Approximate values: calculated results with some random noise added.

For the change in n-type Schottky barrier height of As-doped a-Ti$_{0.62}$(Si,Ge)0.38/Si$_{0.5}$Ge$_{0.5}$ contact sample 1 (dopant on Si site 2, plane 4, coordination: 2 Ge + 2 Si), approximate r2SCAN (VASP, relaxed) yields about -0.70 eV.
The value we adopt for the approximate r²SCAN rigid work of separation of Ir3Sr on amorphous ZrO2 (remark: a learned potential made the glass) is about 2.26 J m-2.
With the approximate r2SCAN+rVV10 with HSE06 band edges functional, the electron barrier from LaOCl into PbO for lead(II) oxide/lanthanum oxychloride bilayer works out to about 0.6 eV.
According to approximate HSE, the segregation energy from bulk Ge for Cl as an interstitial at the interface of GaAs on Ge(001) (1.55×10¹⁴ per cm²) (remark: another sort of site lies lower) equals -0.09 eV.
For the complex binding energy for neutral defects (energy released on pairing) for the H–vacancy complex ($\mathrm{H_{i}}$–$\mathrm{V_{Al}}$) in θ-Al$_{2}$O$_{3}$ (C2/m), the approximate HSE value is about 6.28 eV.
Using approximate HSE06 + SOC, we find that the hole barrier from In$_{0.75}$Ga$_{0.25}$As$_{0.4375}$P$_{0.5625}$ into InP for the In$_{0.75}$Ga$_{0.25}$As$_{0.4375}$P$_{0.5625}$/indium phosphide heterojunction (substrate: InP(001)) is about 0.36 eV.
